{"compound": "orthorhombic Ta6Al5Sb", "space_group": "Immm, #71", "method": "ML-DFT-r2SCAN", "ΔEf with SOC [eV atom⁻¹]": -0.22}
{"compound": "monoclinic Au3N2Bi2", "space_group": "C2/m, #12", "method": "ML-r²SCAN+rVV10", "C13 [GPa]": 47}
{"compound": "orthorhombic LaMn3Rh4", "space_group": "Pmmm, #47", "method": "ML-DFT-r2SCAN", "crystal density [g/cm3]": 9.3}
{"compound": "PaFe", "space_group": "P4/nmm", "method": "ML-DFT-r2SCAN", "atomic volume [Å³/atom]": 18.5}
{"compound": "MgAg4P2", "space_group": "P42/mnm", "method": "ML-DFT-r2SCAN", "ratio of absorption cross-section to particle volume for a small sphere suspended in water at wavelengths of 400 to 700 nm [μm²/μm³]": 11.1}
{"compound": "tetragonal Sc2Rh4GaAl", "space_group": "P4/mmm, #123", "method": "ML-DFT-r2SCAN", "interband imaginary permittivity ε″ at 5 eV": 14.2}
{"compound": "tetragonal Y2CrVTe8", "space_group": "I-4, #82", "method": "ML-r²SCAN+U", "largest atomic magnetic moment [μ_B]": 3.27}
{"compound": "tetragonal Li4MgCo3O8", "space_group": "I-42d, #122", "method": "ML-r²SCAN+U", "Young's modulus E [GPa]": 243}
{"compound": "tetragonal Ba4GeP", "space_group": "P4/mmm, #123", "method": "ML-DFT-r2SCAN", "total DOS at the Fermi energy [per eV per atom]": 0.313}
{"compound": "BiTaO4(100) (Pnna) with a K3As(0001) (P63/mmc) overlayer, coincidence cell 2", "method": "ML-r²SCAN+rVV10", "interface dipole Δ [eV]": -2.06}
{"compound": "orthorhombic LaPSe", "space_group": "Pnma, #62", "system": "(101) slab", "method": "ML-DFT-r2SCAN", "predicted energy gap at the surface [eV]": 0.39}
{"compound": "monoclinic Zn7Cr6Si8PtRh5", "space_group": "P2/m, #10", "method": "ML-DFT-r2SCAN", "bulk modulus [GPa]": 152}
{"compound": "RaCu2O2", "space_group": "I41/amd", "method": "ML-DFT-r2SCAN", "linear pressure coefficient of Eg [meV/GPa]": 0}
{"compound": "Nb2CrRh9", "space_group": "P4/mmm", "method": "ML-DFT-r2SCAN", "interband imaginary permittivity ε″ at 1 eV": 56.0}
{"compound": "P4/mmm CoPt(101) on Fd-3m Ge(111)", "method": "ML-r²SCAN+rVV10", "minimum distance across the interface d_min [Å]": 2.41}
{"compound": "orthorhombic La2GaSb", "space_group": "Cmcm, #63", "method": "ML-r²SCAN+rVV10", "predicted band gap including spin-orbit coupling [eV]": 0.00}